A fitted model's guesses (not first-principles results)

Mg3Ga2N4 (C2/c) was studied in ML-DFT-r2SCAN (remark: without LO-TO splitting), where its top zone-centre optical mode equals 716 cm⁻¹.

A native tantalum interstitial (Ta_i) in Ba3Li6Ta2V4O21 (I4/mmm) (at the allowed chemical potentials that minimize its formation energy) was studied in ML-r2SCAN with HSE06 band edges (remark: further charges may be stable), where its energy of defect formation with the Fermi level at the gap centre equals -0.03 eV.

Ca3Ta3Mn6N14 (I-4m2) was studied in ML-DFT-HSE06, where its predicted band gap Eg equals 0.00 eV.

La4SbSe2S(0 0 1) surface (P2/m) was studied in ML-DFT-r2SCAN, where its E_surf equals 1.02 J m-2.

SrSmAlO4 (I4mm) was studied in ML-DFT-r2SCAN, where its shear modulus μ equals 103 GPa.

Sc3Pt (Cmcm) was studied in ML-DFT-r2SCAN, where its K0 equals 81 GPa.

Mg2PtS4 (P4122) was studied in ML-DFT-PBEsol, where its shear modulus μ equals 31.1 GPa.

johannsenite (CaMnSi2O6) was studied in ML-r2SCAN+U, where its direction-averaged coefficient of linear thermal expansion (CLTE) at 300 K equals 9.6 ppm/°C.

Within ML-DFT-r2SCAN, Co4Si20Te15Ir6Pd10 (Immm) is found to have a heat of formation of -0.39 eV/atom.

Within an ML model of a learned potential, amorphous Si58Y35Sc7 oxynitride with 5% N is found to have a density of 3.49 g cm⁻³.

Y2Ti2VGa2CoO12 (P21) was studied in ML-r2SCAN+U, where its valence-band hole effective mass equals 13.2 mₑ.

Within ML-DFT-r2SCAN, HfRhGe(1 0 -2) surface (P21/m) is found to have a work function Φ of 3.95 eV.

A dilute Sn impurity in Ti (titanium) (P63/mmc) was studied in ML-DFT-r2SCAN, where its solution enthalpy referenced to the pure solute element equals -1.10 eV.

Ba2Fe(PO4)2·4H2O(1 0 2) surface (P21/c) (from the bulk band edges) was studied in ML-DFT-HSE06, where its ionisation energy equals 4.82 eV.

two-layer NbVS4 was studied in ML-r2SCAN+rVV10 (remark: this method failed a lab check), where its work of separation W_sep equals 0.347 J m-2.

Within ML-PBEsol with spin–orbit coupling, Co5Te2Se6 (F-43m) is found to have an electron-phonon resistivity at 300 K of 81 μΩ-cm.

AlTeF (P21/c) was studied in ML-DFT-HSE06, where its predicted band gap Eg equals 3.23 eV.

Fm-3m Mg2Sn(110) on Fm-3m RbF(100) was studied in ML-r2SCAN+rVV10 with HSE06 band edges, where its Ev(film) - Ev(substrate) equals 6.59 eV.

Within ML-DFT-r2SCAN, FeCo5Sn4(1 0 5) surface (P4/mmm) is found to have a work function Φ of 4.55 eV.

CdY2SiN4 (Pmn21) (carriers: electrons) was studied in ML-HSE06 with spin-orbit coupling where it matters, over all directions, where its CBM effective mass equals 0.39 mₑ.

Within ML-r2SCAN+rVV10 with HSE06 band edges, orthorhombic BaAg2 (112)/orthorhombic Ag2GeO3 (011) (remark: this method failed a lab check) is found to have a Schottky barrier height for electrons of -0.17 eV.

RbCd(CO3)F (P-6m2) was studied in ML-DFT-r2SCAN, where its valence-band hole effective mass equals 3.4 mₑ.

Within ML-r2SCAN, quasi-harmonic to first order, Al6C5 (P-3m1) is found to have an average linear CTE at 300 K (r2SCAN) of 5.6 ppm/°C.

Within ML-DD-RSH-CAM, Sn on Sb's site in SbAsO3 (P21/c) (remark: further charges may be stable) is found to have a charge-state transition level (+/0) referenced to the VBM of 1.72 eV.

InFeO2S (P4mm) was studied in ML-DFT-r2SCAN (remark: without LO-TO splitting), where its top zone-centre optical mode equals 585 cm⁻¹.

amorphous titanium bismuth aluminum oxide (Ti0.55Bi0.38Al0.07O1.775) was studied in ML-r2SCAN+rVV10 (remark: a learned potential made the glass), where its density equals 6.10 g cm⁻³.

Within ML-DFT-PBEsol, Mg2MnIr (Fm-3m) is found to have a K0 of 107 GPa.

amorphous Dy0.6Mg0.4O1.3 on Si was studied in ML-r2SCAN with hybrid band edges (remark: a learned potential made the glass; this method failed a lab check; 4f levels left out), where its conduction-edge offset (insulator minus the semiconductor) equals 1.58 eV.

Within ML-DFT-r2SCAN, K2PdSnSe4 (I4/mcm) is found to have a heat of formation of -0.89 eV/atom.

Ni4PdPtIr2O16 (Cmm2) was studied in ML-DFT-r2SCAN, where its shear modulus μ equals 92 GPa.

amorphous Ti0.9Sm0.1O1.19N0.51 on GaN was studied in ML-r2SCAN with hybrid band edges (remark: a learned potential made the glass; this method failed a lab check; 4f levels left out), where its conduction-edge offset (insulator minus the semiconductor) equals 0.14 eV.

Within ML-r2SCAN+rVV10, Zn8Te27Se12S9 (P-1) (remark: without LO-TO splitting) is found to have a top zone-centre optical mode of 359 cm⁻¹.